Surrogate-model predictions

* 4H-silicon carbide, vacancy-assisted diffusion of substitutional Li on Si sites, singly positive: ML-HSE06 migration barrier 4.5 eV
* rutile germanium dioxide, Al hopping between interstitial positions, singly positive: estimated r2SCAN migration barrier 1.31 eV
* Al2O3 [C2/m], Mn migration by the interstitial mechanism, θ-phase, charge +3: estimated r2SCAN migration barrier 0.94 eV